Machine-learning estimates (not first-principles results)

crystal; functional; remark; ΔE_form [eV per atom]
non-crystalline B20Ca72Nb8; ML-DFT (r2SCAN); a learned potential made the glass; 0.0
glassy As10Ge21S53Te16; ML-r2SCAN+rVV10; a learned potential made the glass; -0.2
glassy Al0.39Hf0.22Ti0.2Y0.19O1.71; ML-r2SCAN+rVV10; a learned potential made the glass; -3.5
amorphous Al58Sb34Si8 oxide; ML-r2SCAN+rVV10; a learned potential made the glass; -2.5
non-crystalline B13C6Co10Ta71; ML-DFT (r2SCAN); a learned potential made the glass; -0.1
glassy Ge50Si15Te35; ML-r2SCAN+rVV10; a learned potential made the glass; 0.1
amorphous Ta89Zr7B4 oxide; ML-r2SCAN+rVV10; a learned potential made the glass; -3.0
amorphous Ta41Hf31Al21La7 oxide; ML-r2SCAN+rVV10; a learned potential made the glass; -3.3
non-crystalline Fe10Mo76Nb14; ML-DFT (r2SCAN); a learned potential made the glass; 0.3
amorphous Si8Al12As5S75; ML-r2SCAN+rVV10; a learned potential made the glass; -0.4
glassy Al0.5Sc0.33Ga0.17O1.5; ML-r2SCAN+rVV10; a learned potential made the glass; -3.2
non-crystalline Ca73Cu9Mg18; ML-DFT (r2SCAN); a learned potential made the glass; 0.0